## GaAuSr3 [Pmmn]
ML-r2SCAN results
lowest bulk plasmon energy: 9 eV

## ThAuSn [P63mc]
ML-r2SCAN results
lowest bulk plasmon energy: 13 eV